Estimates from a network trained on simulations (not simulated directly):

formula	space group	system	functional	remark	result
Cu2WO4	P-1	Mg on Cu's site, in the growth that favours it most	ML-r²SCAN with HSE06 band edges	further charges may be stable	E_form (EF at midgap) 1.45 eV
FeMg2O4	P21/m	at 300 K	ML-r²SCAN+U	-	kL (no isotope scattering) 9.1 W/(m K)
Lu4Sb3As	I-42m	(110) surface	ML-r²SCAN	-	surface energy γ 0.83 J m⁻²
cubic Ga3CoNi	Fm-3m	(111) surface plane	an ML model of the study of adsorption in HSE06+D4 (starting from r²SCAN's structures)	-	CO adsorption energy (HSE06+D4) -1.68 eV
monolayer ZrNCl on Rh(100)	-	-	ML-r²SCAN+rVV10 with HSE06 band edges	this method failed a lab check	electron barrier height 0.16 eV
Hf0.59Ta0.29Ti0.12O2.145 glass	-	-	ML-r²SCAN	a learned potential made the glass	total dielectric constant (electronic + ionic) 19.7
KTaO3/SrZrO3 interface, coherently strained to (001)-oriented LaScO3	-	-	an ML model of a dielectric-dependent hybrid+SOC	this method failed a lab check	VBO (KTaO3 relative to SrZrO3) 0.43 eV
ScNi2Ga on ZnO(0001)	-	-	ML-r²SCAN with HSE06 band edges	this method failed a lab check	electron barrier height -0.81 eV
RbSmSe2(10-14) covered by V(110)	-	-	ML-r²SCAN+rVV10 with HSE06 band edges	this method failed a lab check; 4f levels left out	electron barrier height 0.26 eV
Zr in Al at 900 K	-	-	ML-r²SCAN	-	ΔG_seg at grain boundaries -0.42 eV
orthorhombic ErSnCd	Amm2	-	ML-r²SCAN	4f levels left out	estimated E_gap 0.00 eV
amorphous Sn80Sb20 oxide	-	-	ML-r²SCAN	a learned potential made the glass	total dielectric constant (electronic + ionic) 14.7
trigonal Tl2CF2	P-3m1	-	ML-r²SCAN+rVV10	-	bulk elastic modulus 30.8 GPa
β-Cd3TeO6	-	(0001) surface plane	ML-r²SCAN	-	surface energy γ 0.81 J m⁻²
ZrS2	P63/mmc	interstitial H, in the growth that favours it most	ML-r²SCAN+rVV10 with HSE06 band edges	further charges may be stable	E_form (EF at midgap) 0.68 eV
orthorhombic ordered TlTe0.5S1.5	Pnma	temperature: 300 K	ML-r²SCAN+rVV10	-	kL (no isotope scattering) 0.58 W/(m K)